Estimates for ideal, clean interfaces

{"compound": "PrOI (001) [P4/nmm] on an OsSi (100) [P2_13] substrate", "method": "estimated r²SCAN+rVV10", "work of separation [J/m²]": 0.59}
{"compound": "Fe (110)/W-terminated CuAl2-type W2B (001) interface", "method": "estimated r²SCAN+rVV10", "remark": "this method has passed no lab check, and failed one on pairs that react", "work of separation [J/m²]": 5.65}